1. Hg2ZnS3 (space group Cmc2_1, #36), Cl on the S site (ClS): ML-r2SCAN with HSE06 band edges (remark: further charges may be stable) transition level above valence band (+1/0) 1.26 eV
2. Sr3GeSi2O9 (space group C2/c, #15), N on the O site (NO): ML-r2SCAN with HSE06 band edges (remark: further charges may be stable) transition level above valence band (+1/0) 0.60 eV